Crystal; Symmetry; Theory; Modulus of elasticity in tension [GPa]
Ti₈AuSi₂Sb₄; #121; ML-r²SCAN; 164
Hf₂MnPd₉; #35; ML-r²SCAN; 193
C₁₈H₂₀GaSr₆O₈; #2; ML-r2SCAN+rVV10; 38.9
ordered Bi₂Te₂.₅Se₀.₅; #8; ML-r2SCAN+D4; 41.8
Tl₃Ba₂USe₆; #12; ML-r2SCAN+rVV10; 38.4
Ba₂MgSi₃; #69; ML-r²SCAN; 88
BaSr₂Ge₂Te₂; #166; ML-r²SCAN; 47.8
Er₂Mn₃Fe₄Sn₆; #82; ML-r²SCAN; 102
ordered Ba₀.₅Ca₀.₅ZnMo; #123; ML-r2SCAN+rVV10; 77
Y₆BiSb₃Te₂; #12; ML-r2SCAN+rVV10; 100
La₂MnNiSn₄; #38; ML-r²SCAN; 83
Mn₂VSbO₆; #14; ML-r2SCAN+U; 222
BaCuInS₃; #8; ML-r2SCAN+rVV10; 56
MnVF₆; #155; ML-r2SCAN+U; 47.2
YMg₄Al₂; #65; ML-r²SCAN; 76
SrLa2Si6Pt9; P21/c; ML-r²SCAN; 125